Surrogate-model predictions

| Crystal | Theory | Remark | Work of separation [J m-2] |
|---|---|---|---|
| tetragonal NdSF(001) with a tetragonal barium tungstate (001) overlayer | ML-estimated r2SCAN+rVV10 | - | 0.99 |
| P31c Ge3N4(10-10) on Fm-3m Rb2Te(110) | ML-estimated r2SCAN+rVV10 | - | 1.32 |
| orthorhombic bismuth oxysulfide (110) with a cubic cadmium fluoride (111) overlayer | ML-estimated r2SCAN+rVV10 | - | 0.44 |
| Fm-3m Co2MnGa(110) on P6/mmm YB2(10-11) | ML-estimated r2SCAN+rVV10 | - | 3.23 |
| orthorhombic antimony selenide (100) with a cubic ruthenium aluminide (100) overlayer | ML-estimated r2SCAN+rVV10 | this method failed a lab check: work of separation | 3.05 |
| orthorhombic Y4C5(100) with an orthorhombic scandium digermanide (010) overlayer | ML-estimated r2SCAN+rVV10 | - | 1.88 |
| Fm-3m Pt(111) on P63/mmc MoTe2(0001) | ML-estimated r2SCAN+rVV10 | this method failed a lab check: work of separation | 1.25 |
| orthorhombic Ba3GeO(010) with a hexagonal scandium diboride (11-20) overlayer | ML-estimated r2SCAN+rVV10 | this method failed a lab check: work of separation | 1.38 |
| tetragonal scandium vanadate (101) with a cubic lanthanum dihydride (111) overlayer | ML-estimated r2SCAN+rVV10 | this method failed a lab check: work of separation | 1.6 |
| orthorhombic gadolinium scandate (110) with a rhombohedral strontium orthovanadate (0001) overlayer | ML-estimated r2SCAN+rVV10 | - | 1.36 |
| rhombohedral PtTe(0001) with a hexagonal Hf3Al3C5(0001) overlayer | ML-estimated r2SCAN+rVV10 | - | 1.51 |
| R-3m Y2C(0001) on Pm-3m YZn(100) | ML-estimated r2SCAN+rVV10 | - | 2.28 |
| orthorhombic silver metasilicate (001) with a cubic PrHg(111) overlayer | ML-estimated r2SCAN+rVV10 | this method failed a lab check: work of separation | 2.84 |
| Al3Sc(111) on TaN-ended TaN(0001) (ε-TaN structure) | ML-estimated r2SCAN+rVV10 | this method has passed no lab check, and failed one on pairs that react | 2.68 |
| hexagonal niobium nitride (10-10) with a cubic diiridium phosphide (100) overlayer | ML-estimated r2SCAN+rVV10 | - | 3.38 |
| trigonal hafnium ditelluride (0001) with a cubic TbMg(111) overlayer | ML-estimated r2SCAN+rVV10 | - | 1.8 |
| lithium(110)–vanadium monoboride (101) (CrB structure) interface | ML-estimated r2SCAN+rVV10 | this method has passed no lab check, and failed one on pairs that react | 2.34 |
| cubic barium sulfide (100) with a tetragonal CoGa3(100) overlayer | ML-estimated r2SCAN+rVV10 | this method failed a lab check: work of separation | 0.9 |
| hexagonal thallium(10-10) with a trigonal silver subfluoride (01-11) overlayer | ML-estimated r2SCAN+rVV10 | - | 1.1 |
| cubic barium telluride (100) with an orthorhombic ZnO2H2(001) overlayer | ML-estimated r2SCAN+rVV10 | - | 1.15 |
| cubic thorium(110) with a titanium disilicide (001) (Cmcm) overlayer | ML-estimated r2SCAN+rVV10 | - | 2.69 |
| monoclinic lanthanum tantalate (100) with a cubic copper niobium sulfide (110) overlayer | ML-estimated r2SCAN+rVV10 | - | 0.8 |
| tetragonal boron phosphate (100) with an orthorhombic niobium monoboride (001) overlayer | ML-estimated r2SCAN+rVV10 | this method failed a lab check: work of separation | 0.96 |
| tetragonal niobium tetratelluride (111) with a hexagonal ruthenium(0001) overlayer | ML-estimated r2SCAN+rVV10 | - | 2.55 |
| cubic ScRh3(110) with a tetragonal V3S(110) overlayer | ML-estimated r2SCAN+rVV10 | - | 3.91 |
| rhombohedral potassium lutetium sulfide (10-14) with an orthorhombic platinum digermanide (110) overlayer | ML-estimated r2SCAN+rVV10 | this method failed a lab check: work of separation | 0.55 |
| hexagonal potassium bismuthide (0001) with a trigonal Ti3O(10-10) overlayer | ML-estimated r2SCAN+rVV10 | this method failed a lab check: work of separation | 1.01 |
| orthorhombic YGe(001) with a cubic silver(111) overlayer | ML-estimated r2SCAN+rVV10 | - | 1.65 |
| Pm-3m HoMg(100) on P63/mmc LaSeF(10-10) | ML-estimated r2SCAN+rVV10 | this method failed a lab check: work of separation | 1.7 |
| trigonal barium antimonate (10-12) with a cubic cobalt(100) overlayer | ML-estimated r2SCAN+rVV10 | this method failed a lab check: work of separation | 1.68 |
| cubic PtIn2(111) with a trigonal Co2AlSi2(0001) overlayer | ML-estimated r2SCAN+rVV10 | - | 1.72 |
| orthorhombic Cu2CdSiS4(110) with a hexagonal AlTi4N3(0001) overlayer | ML-estimated r2SCAN+rVV10 | this method failed a lab check: work of separation | 2.78 |